Estimated by a model fitted to DFT

{"compound": "wurtzite AlN", "system": "one Ge atom in place of a host Al atom and the Cl_i defect side by side", "method": "estimated HSE06", "association energy for Ge_Al(+1) + Cl_i(+1) → Ge_Al–Cl_i(+2) [eV]": -0.59}
{"compound": "HfZrO4", "space_group": "Pc", "system": "Hf_i-Mn_i complex, an ordered alloy", "method": "ML-predicted HSE06", "binding energy (positive if they attract) (Hf_i(-1) + Mn_i(-1) → Hf_i–Mn_i(-2)) [eV]": 0.91}
{"compound": "4H-SiC", "system": "In on C's site next to interstitial H", "method": "ML-HSE06", "fixed-charge binding energy for In_C(-1) + H_i(+1) → In_C–H_i(0) [eV]": 1.64}
{"compound": "hexagonal GaN", "system": "Ca on the Ga sublattice and the Hf-on-Ga substitution on neighbouring sites", "method": "surrogate HSE06", "neutral-state association energy [eV]": 3.28}
{"compound": "bulk 2H-MoS2", "system": "Ca occupying one Mo site paired with Al substituting for Mo at nearest-neighbour distance", "method": "ML-predicted HSE06", "binding energy (positive if they attract) (Al_Mo(-1) + Ca_Mo(-2) → Al_Mo–Ca_Mo(-3)) [eV]": 0.05}
{"compound": "bixbyite In2O3", "system": "Sn in place of one In atom beside P at an In site", "method": "ML-predicted HSE06", "association energy for P_In(0) + Sn_In(+1) → P_In–Sn_In(+1) [eV]": 0.22}
{"compound": "corundum (Al2O3)", "system": "Re on Al's site next to Sn on Al's site", "method": "ML-HSE06", "stabilization energy of the pair in Re_Al(0) + Sn_Al(-1) → Re_Al–Sn_Al(-1) [eV]": 0.79}
{"compound": "InGaZnO4", "space_group": "P2/m", "system": "Li_Ga-H_i complex, an ordered alloy", "method": "ML-predicted HSE06", "binding energy with pair and constituents neutral [eV]": 3.38}
{"compound": "monoclinic HfO2", "space_group": "P21/c", "system": "beryllium atom at an interstitial site beside a niobium atom occupying a hafnium site", "method": "ML-predicted HSE06", "neutral complex dissociation energy [eV]": 0.47}
{"compound": "monoclinic ZrO2", "system": "one C atom in an interstitial position and Be on the Zr sublattice on neighbouring sites", "method": "surrogate HSE06", "association energy for Be_Zr(-2) + C_i(+4) → Be_Zr–C_i(+2) [eV]": 4.15}
{"compound": "β-Ga2O3", "space_group": "C2/m", "system": "first-neighbour pair formed by the Ga_i defect and Sn substituting for Ga", "method": "ML-estimated HSE06", "binding energy with pair and constituents neutral [eV]": -0.23}
{"compound": "rutile GeO2", "system": "1NN complex of Sn on the Ge sublattice with F occupying one O site", "method": "ML-predicted HSE06", "binding energy (positive if they attract) (Fermi level at the valence band's top) [eV]": -0.04}
{"compound": "cuprite Cu2O", "system": "substitutional Y on the Cu sublattice paired with a Ni_i interstitial", "method": "estimated HSE06", "complex binding energy for total charge +1 [eV]": 0.2}
{"compound": "α-quartz SiO2", "space_group": "P3221", "system": "iron interstitial next to a sodium atom at an interstitial site", "method": "surrogate HSE06", "energy released by the reaction Fe_i(0) + Na_i(+1) → Fe_i–Na_i(+1) [eV]": 0.21}
{"compound": "diamond-cubic Ge", "space_group": "Fd-3m", "system": "single Sb atom replacing Ge with one Fe atom in an interstitial position as its nearest neighbour", "method": "surrogate HSE06", "Fermi-level-dependent binding energy at mid-gap [eV]": -0.08}
{"compound": "zinc-blende GaAs", "system": "La on Ga's site next to interstitial C", "method": "estimated HSE06", "pair binding energy for a Fermi level at mid-gap [eV]": 0.43}
{"compound": "ceria (CeO2)", "space_group": "Fm-3m", "system": "complex of phosphorus on the cerium site and a Si_O substitution", "method": "ML-estimated HSE06", "pair binding energy (P_Ce(+1) + Si_O(-2) → P_Ce–Si_O(-1)) [eV]": 2.63}
{"compound": "cubic BAs", "space_group": "F-43m", "system": "complex of a lithium interstitial and a manganese interstitial", "method": "ML-predicted HSE06", "binding energy (positive if they attract) (Li_i(+1) + Mn_i(0) → Li_i–Mn_i(+1)) [eV]": 0.33}
{"compound": "diamond cubic Si", "space_group": "Fd-3m", "system": "Na_i defect paired with substitutional N on the Si site at nearest-neighbour distance", "method": "ML-HSE06", "binding energy (positive if they attract) (between neutral defects) [eV]": 1.38}
{"compound": "cubic InP", "space_group": "F-43m", "system": "Re_In-Te_P pair", "method": "ML-estimated HSE06", "binding energy at E_F = the valence band's top [eV]": -0.65}
{"compound": "zinc-blende GaP", "space_group": "F-43m", "system": "first-neighbour pair formed by Li at a site normally held by Ga and interstitial O", "method": "ML-predicted HSE06", "binding energy (positive if they attract) (Li_Ga(-1) + O_i(0) → Li_Ga–O_i(-1)) [eV]": 0.67}
{"compound": "wurtzite BeO", "space_group": "P63mc", "system": "empty Be lattice site with Ge substituting for Be as its nearest neighbour", "method": "ML-estimated HSE06", "binding energy associated with Ge_Be(+2) + v_Be(0) → Ge_Be–v_Be(+2) [eV]": 0.51}
{"compound": "zinc-blende SiGe", "space_group": "F-43m", "system": "interstitial Na atom in the first coordination shell of one H atom in an interstitial position, an ordered alloy", "method": "ML-predicted HSE06", "neutral complex dissociation energy [eV]": 1.63}
{"compound": "diamond", "system": "Ge on C's site next to interstitial Cu", "method": "ML-predicted HSE06", "pair binding energy at total charge 0 [eV]": 0.1}
{"compound": "zinc-blende ZnS", "system": "Ag_Zn-Mg_Zn pair", "method": "surrogate HSE06", "binding energy when E_F lies at the valence band's top [eV]": 0.08}
{"compound": "rhombohedral LaAlO3", "system": "substitutional boron on the lanthanum sublattice paired with an extra, interstitial copper atom", "method": "surrogate HSE06", "binding energy associated with B_La(-2) + Cu_i(+1) → B_La–Cu_i(-1) [eV]": 2.42}
{"compound": "rutile SnO2", "system": "Ta substituting for Sn paired with a Fe_i interstitial", "method": "ML-predicted HSE06", "equilibrium binding energy at the conduction band's bottom [eV]": 0.17}
{"compound": "orthorhombic Si2N2O", "system": "phosphorus replacing a nitrogen atom next to tellurium at a nitrogen site", "method": "estimated HSE06", "binding energy when E_F lies at mid-gap [eV]": 0.26}